# Estimates from a network trained on simulations for possibly hypothetical materials

[ML-r2SCAN+rVV10] amorphous Ga44In32K24 oxide (remark: a learned potential made the glass): mass density = 5.11 g cm⁻³
[ML-r2SCAN] La2Ni4AlSn3 (P-4m2): estimated E_gap = 0.00 eV
[ML-r2SCAN] a-Al0.52Si0.43Sr0.05Ox (remark: a learned potential made the glass): formation energy = -3.04 eV per atom
[ML-r2SCAN] Pt3Zn3Bi2 (Pmmm): formation energy from the elements = -0.24 eV per atom
[ML-r2SCAN+rVV10] amorphous Hf56Nb40Si4 oxide (remark: a learned potential made the glass): formation energy = -3.32 eV per atom
[ML-r2SCAN+U] Sr2CrTaO6 (C2/m), V_O^{0} defect, O-rich: formation energy E_f = 6.15 eV
[ML-r2SCAN and r2SCAN+rVV10] Mo9W3Se16S8 (P-6m2): static dielectric constant κ = 12.0
[ML-r2SCAN] LiVWO6 (P-421m) (remark: without LO-TO splitting): highest Γ-point phonon frequency = 961 cm⁻¹
[an ML model of a dielectric-dependent hybrid + SOC] BaxPb1−xHfO3 (x = 0.5)/Ba0.5Ca0.5Hf0.25Sn0.75O3, coherently strained to (001)-oriented BaHf0.75Sn0.25O3 (remark: this method failed a lab check): band offset VBM(Ba0.5Pb0.5HfO3) − VBM(Ba0.5Ca0.5Hf0.25Sn0.75O3) = 0.94 eV
[ML-HSE06 + SOC] In0.25Ga0.75As0.125P0.875/Al0.75Ga0.25As0.875P0.125, coherently strained to (110)-oriented GaP (remark: this method failed a lab check): band offset VBM(In0.25Ga0.75As0.125P0.875) − VBM(Al0.75Ga0.25As0.875P0.125) = 0.04 eV
[ML-HSE06 + SOC] GaSb/Al0.125Ga0.875As0.3125Sb0.6875, coherently strained to (001)-oriented GaSb (remark: this method failed a lab check): band offset CBM(Al0.125Ga0.875As0.3125Sb0.6875) − CBM(GaSb) = -0.23 eV
[ML-r2SCAN, quasi-harmonic to first order] ordered Zr0.5Ti1.5Se3 (R-3): r²SCAN orientation-averaged coefficient of linear thermal expansion at 300 K = 13.1 10⁻⁶/K
[ML-PBEsol] RhPdPb4 (I422): compression modulus = 90 GPa
[ML-r2SCAN+rVV10 with HSE06 band edges] tetragonal CdSnP2(110) contacted by cubic Ni(100) (remark: this method failed a lab check): Schottky barrier to the conduction band = 0.27 eV
[ML-r2SCAN+rVV10] Y2MnSe4 (Fd-3m), at 300 K: lattice thermal conductivity κ_pure of isotopically pure material = 4.8 W/m-K
[ML-HSE06 + SOC] Hg0.5625Cd0.4375S0.75Se0.25/Ge, coherently strained to (001)-oriented InP (remark: this method failed a lab check): band offset VBM(Hg0.5625Cd0.4375S0.75Se0.25) − VBM(Ge) = -1.18 eV
[ML-r2SCAN+rVV10] P (R-3m), dilute Mn solute: ΔH_sol (elemental solute reference) = 0.17 eV
[ML-r2SCAN+rVV10 with HSE06 band edges] Im-3m Nb(110) on R-3c TeO3(0001) (remark: this method failed a lab check): Schottky barrier to the conduction band = -0.22 eV
[ML-r2SCAN] GdTi2Ge2(010) surface (Cmcm): specific surface energy = 1.14 J m⁻²
[ML-r2SCAN] W2B–AlGaN2(10-10) interface: interface energy E_int = 2.64 J m⁻²
[ML-r2SCAN+rVV10] AgAlCdGeTe4(123) surface (I-4): specific surface energy = 0.39 J m⁻²
[ML-r2SCAN] Rh6MnPt (I4/mmm): shear modulus = 129 GPa
[ML-r2SCAN+rVV10] P63/mmc BaAgP(10-10) on Fm-3m Au(110), fit 4 (remark: this method failed a lab check): work of separation (WoS) = 1.63 J m⁻²
[ML-HSE06] HRhO2(01-15) surface (R-3m), from the bulk band edges: ionization potential = 6.38 eV
[ML-HSE06] amorphous Ge29Si27Ga6S38 (remark: a learned potential made the glass): estimated electronic band gap ignoring tail states = 1.98 eV
[ML-r2SCAN+U] NiAu2GeO4 (P2/m) (remark: without LO-TO splitting): highest Γ-point phonon frequency = 694 cm⁻¹
[ML-r2SCAN] Sc4NS3 (P2/c): shear modulus = 78 GPa
[ML-r2SCAN] α-Li2ZnGeS4, evaluated at temperature T = 300 K: lattice thermal conductivity κ_pure of isotopically pure material = 7.8 W/m-K
[ML-r2SCAN] Fe2O(SO3) (P21/c), evaluated at temperature T = 300 K: lattice thermal conductivity κ_pure of isotopically pure material = 2.46 W/m-K
[ML-HSE06] Ba2MgC6O6N6 (R-3), Al_Mg defect (remark: further charges may be stable): (+/0) level relative to the valence band maximum = 4.82 eV
[ML-r2SCAN] C13H19ClO4 (C2/c), neutral C vacancy, C-rich: formation energy E_f = 0.31 eV
[ML-r2SCAN] crystalline HfV gate electrode on amorphous Al2O3, with 7 interfacial O atoms per nm² (remark: a learned potential made the glass): work of separation W_sep without relaxation = 2.47 J m⁻²